Estimates from a network trained on simulations (not calculations).

With an ML model of a dielectric-dependent hybrid + SOC, we obtain for β-Ga2O3/β-Al1.25Ga0.75O3 on β-In0.5Ga1.5O3(001) (remark: this method failed a lab check) a conduction band discontinuity ΔEc (positive if higher in β-Al1.25Ga0.75O3) of 1.01 eV.
Calculations on a neutral vacant C site in monoclinic C4Ce3Y [C2/m, #12] (in the carbon-rich limit) with ML-r2SCAN yield a defect formation energy of 1.04 eV.
With ML-r²SCAN and HSE06, we obtain for rhombohedral Ba2O4Si [R32, #155] a high-frequency dielectric constant of 3.09.
With ML-r²SCAN with HSE06 band edges, we obtain for Nb6C5 on InGaP2(001) (remark: this method failed a lab check) an Ec − EF at the interface of 0.67 eV.
With ML-r2SCAN, we obtain for GdSi2 in contact with α-Ga2O3(0001) a specific interfacial energy of -3.58 J/m².
With ML-r²SCAN+rVV10 with HSE06 band edges, we obtain for Ta(110) on GeO2(101) (rutile structure) an Ec − EF at the interface of 0.37 eV.
With ML-r2SCAN, we obtain for orthorhombic InIr9La2 [Cmmm, #65] an unscreened plasma frequency of 3.43 eV.
With ML-r2SCAN, we obtain for tetragonal SbZr2 [P4/nmm, #129] a heat of formation of -0.71 eV per atom.
Calculations on orthorhombic At2Br4LuSc [Ima2, #46] with ML-HSE06 yield a predicted E_gap of 3.06 eV.
Calculations on silicon magnesium oxynitride glass (Si0.93Mg0.07O1.526N0.269) with an ML model of a learned potential yield a ρ of 2.40 g/cm³.
Calculations on monoclinic Al2Ca4Sb2Se3 [C2/m, #12] with ML-r2SCAN yield a predicted E_gap of 0.92 eV.
Calculations on hexagonal Al5Cu6Mg [P-62c, #190] with ML-r2SCAN yield an electrical resistivity at 300 K of 7.4 micro-ohm cm.
With ML-r²SCAN+U and HSE06, we obtain for orthorhombic MoO7ReTl [Cmc2_1, #36] a static dielectric constant of 15.2.
With ML-r²SCAN+rVV10 with HSE06 band edges, we obtain for P21/m Ir4Si5(100) on Pca21 ZrO2(100) (remark: this method failed a lab check) an Ec − EF at the interface of 1.13 eV.
Calculations on the LaRh(001)/SnO2(100) interface, coincidence cell 2 with ML-r²SCAN+rVV10 with HSE06 band edges (remark: this method failed a lab check) yield an Ec − EF at the interface of -0.62 eV.
With ML-r²SCAN with hybrid band edges, we obtain for Si with an amorphous In0.6Hf0.4O1.7 overlayer (remark: a learned potential made the glass; this method failed a lab check) a conduction band discontinuity ΔEc (positive if higher in In0.6Hf0.4O1.7) of -0.45 eV.
With ML-r²SCAN+rVV10 with HSE06 band edges, we obtain for Rh(111)/1L-WSSe (Se side down) (remark: this method failed a lab check) an Ec − EF at the interface of 1.14 eV.
With ML-r²SCAN with hybrid band edges, we obtain for 4H-SiC with an amorphous Zn0.8B0.2O1.1 overlayer (remark: a learned potential made the glass; this method failed a lab check) a conduction band discontinuity ΔEc (positive if higher in Zn0.8B0.2O1.1) of -1.19 eV.
With ML-r²SCAN and HSE06, we obtain for monoclinic Li2NiO4Si [Pc, #7] a static dielectric constant of 5.95.
With ML-r2SCAN, we obtain for K2Co3Se4 [Fmmm] a predicted E_gap of 0.86 eV.
Calculations on O-site N in post-titanite CaGe2O5 (Δμ at the growth limit of lowest defect ΔHf) with ML-r²SCAN with HSE06 band edges (remark: further charges may be stable) yield a defect formation energy at mid-gap of 2.69 eV.
Calculations on LiInAlSbO6 [Pna21] with ML-r²SCAN+rVV10 yield a CBM effective mass of 0.37 mₑ.
Calculations on YIn on H-terminated diamond(001) with ML-r²SCAN with HSE06 band edges (remark: this method failed a lab check) yield an Ec − EF at the interface of 3.76 eV.
With ML-r2SCAN, we obtain for Zn0.52B0.27Ge0.21O1.34 glass (remark: a learned potential made the glass) a low-frequency dielectric constant of 9.3.